SrLi2O3 in C2/m, 300 K
functional: ML-r²SCAN+U
k_L (no isotope scattering): 2.69 W m⁻¹ K⁻¹

SiAs9 in C2/m
functional: ML-r²SCAN+rVV10
κ_L (avg., isotopically pure, 300 K, r2SCAN-BTE): 8.0 W m⁻¹ K⁻¹

AlOF in P42/m, 300 K
functional: ML-r²SCAN+U
k_L (no isotope scattering): 13.7 W m⁻¹ K⁻¹

Ga2Sc2MgO7 in P-4n2, 300 K
functional: ML-r2SCAN
k_L (no isotope scattering): 10.5 W m⁻¹ K⁻¹

C5H8O5N2 in P-1, 300 K
functional: ML-r2SCAN
k_L (no isotope scattering): 1.95 W m⁻¹ K⁻¹

Sn3Nb2Ti2Na6O18 in P4nc, 300 K
functional: ML-r2SCAN
k_L (no isotope scattering): 3.4 W m⁻¹ K⁻¹

Pb2ScZrCeK2S8 in P2/m, 300 K
functional: ML-r²SCAN+rVV10
k_L (no isotope scattering): 1.46 W m⁻¹ K⁻¹

BaHI3O9 in P21/c, at 300 K
functional: ML-r2SCAN
k_L (no isotope scattering): 1.09 W m⁻¹ K⁻¹

Cd2ZnS3 in Cc, 300 K
functional: ML-r²SCAN+rVV10
k_L (no isotope scattering): 7.5 W m⁻¹ K⁻¹

NbO5P in P41212
functional: ML-r2SCAN
κ_L (avg., isotopically pure, 300 K, r2SCAN-BTE): 4.3 W m⁻¹ K⁻¹

Y2O6Se in C2/c, 300 K
functional: ML-r2SCAN
k_L (no isotope scattering): 4.0 W m⁻¹ K⁻¹

C14H8N6O2 in Fdd2, 300 K
functional: ML-r2SCAN
k_L (no isotope scattering): 1.80 W m⁻¹ K⁻¹

V2Ti3TaH3O15 in C2/c
functional: ML-r2SCAN
κ_L (avg., isotopically pure, 300 K, r2SCAN-BTE): 2.78 W m⁻¹ K⁻¹

PbF2 in Pbcn, 300 K
functional: ML-r2SCAN
k_L (no isotope scattering): 1.12 W m⁻¹ K⁻¹

low-cristobalite GaPO4, 300 K
functional: ML-r2SCAN
k_L (no isotope scattering): 2.73 W m⁻¹ K⁻¹

Be2Zn7Si5GeN14 in P21/m, temperature: 300
functional: ML-r2SCAN
κ_L (avg., isotopically pure, 300 K, r2SCAN-BTE): 27.0 W m⁻¹ K⁻¹

Li3TeI in P21/m, 300 K
functional: ML-r²SCAN+rVV10
k_L (no isotope scattering): 1.26 W m⁻¹ K⁻¹

CuYBaS3 in Cmcm, 300 K
functional: ML-r²SCAN+rVV10
k_L (no isotope scattering): 2.86 W m⁻¹ K⁻¹

Ge4Te3S in P2/c, 300 K
functional: ML-r2SCAN
k_L (no isotope scattering): 1.73 W m⁻¹ K⁻¹

Ga4GeP2Se in I-42m
functional: ML-r²SCAN+rVV10
κ_L (avg., isotopically pure, 300 K, r2SCAN-BTE): 21.1 W m⁻¹ K⁻¹

MgCa2F6 in P42/mnm, 300 K
functional: ML-r2SCAN
k_L (no isotope scattering): 5.1 W m⁻¹ K⁻¹

TcNa2I6 in R-3
functional: ML-r²SCAN+rVV10
κ_L (avg., isotopically pure, 300 K, r2SCAN-BTE): 0.59 W m⁻¹ K⁻¹

MoNa2O4 in Pnma
functional: ML-r2SCAN
κ_L (avg., isotopically pure, 300 K, r2SCAN-BTE): 1.97 W m⁻¹ K⁻¹

BiV2TaNaRbO10 in I-4m2
functional: ML-r2SCAN
κ_L (avg., isotopically pure, 300 K, r2SCAN-BTE): 1.25 W m⁻¹ K⁻¹

Si3C2S2 in P42/nmc, 300 K
functional: ML-r²SCAN+rVV10
k_L (no isotope scattering): 122 W m⁻¹ K⁻¹

LaYB2O6 in P1, temperature: 300
functional: ML-r2SCAN
κ_L (avg., isotopically pure, 300 K, r2SCAN-BTE): 2.57 W m⁻¹ K⁻¹

ZrCs2Br4Cl2 in C2/m, 300 K
functional: ML-r²SCAN+rVV10
k_L (no isotope scattering): 0.42 W m⁻¹ K⁻¹

InCuSrF7 in C2/c, 300 K
functional: ML-r2SCAN
k_L (no isotope scattering): 1.42 W m⁻¹ K⁻¹

InGa2AlO6 in C2/c
functional: ML-r2SCAN
κ_L (avg., isotopically pure, 300 K, r2SCAN-BTE): 12.7 W m⁻¹ K⁻¹

SnAl2Te3As4 in C2/m, temperature: 300
functional: ML-r²SCAN+rVV10
κ_L (avg., isotopically pure, 300 K, r2SCAN-BTE): 3.21 W m⁻¹ K⁻¹

K6GaCo2Au3O12 in P63/mmc, at 300 K
functional: ML-r²SCAN+U
k_L (no isotope scattering): 3.3 W m⁻¹ K⁻¹

CdAl2SiS4 in Imm2, temperature: 300
functional: ML-r2SCAN
κ_L (avg., isotopically pure, 300 K, r2SCAN-BTE): 8.1 W m⁻¹ K⁻¹